Compound	Space group	Functional	Rigidity modulus [GPa]
Ba3CeTh2N6	C2/m	ML-r2SCAN	54
orthorhombic AlN₆Ta₃	Cmcm	ML-r2SCAN	103